Estimates, from a fitted model

Columns: ML-estimated fundamental gap [electron-volts]; ML-estimated modulus of elasticity [GPa]
Ba2GdInS0.1Se4.9 = 2.28, 55
Gd2ZnO4 (gadolinium zinc oxide) (space group P2_1/c) = 4.66, 142
Cu2ZnSr2Te2S2 = 1.84, 66
NaAuSe4 (sodium gold selenide) = 1.39, 27.6
CuLaSe4Zn2 = 1.64, 72
KHgBr3 = 3.10, 20.2
Pb0.8Tl0.2S = 0.96, 52
CuIn0.28Ga0.72Se2 = 1.42, 71
Sr3ErP3O12 = 7.13, 111
Rb2Sb = 0.62, 17.3
VCl2Se8 = 1.28, 22.9
Li2Ir0.96Ti0.04O3 (lithium iridium titanium oxide) = 0.36, 128
Cs3NaSe2O8 (space group P-3m1) = 5.46, 35.1
Sn0.35Te0.13Pb0.87Se0.65 = 0.31, 52
SrRbPS4 = 3.89, 29.6
Cd0.92In0.08S (cadmium indium sulfide) = 2.46, 46.5
BaBiAgSe3 = 0.98, 52
La2.55Er0.45S4 = 2.07, 88
BaCaZnN2 (space group P-3m1) = 1.75, 92
YB3O6 = 7.15, 201
Hf0.4Zr0.6Se2 (hafnium zirconium selenide) = 1.06, 56
BiOI0.38Br0.62 = 1.90, 54
Cu0.5Ge0.95Si0.05Pb1.75S4 = 1.58, 47.2
CsMg0.31W1.69O6 (cesium magnesium tungsten oxide) = 3.53, 95
Rb2TiAg2Te4 = 1.37, 26.3
Cs2Mg3O4 (cesium magnesium oxide) = 5.03, 87
Ga3InMgHo6S16 = 2.66, 80
K2.97Na0.03Ga3Ge7Se20 = 2.34, 35.1
NdTeSO = 1.44, 71
Cs0.96Rb0.04H (cesium rubidium hydride) = 4.20, 16.0
Co0.95Cd0.05HCl = 2.45, 39.2
Rb0.7Cs0.3YO2 (rubidium cesium yttrium oxide) = 5.28, 129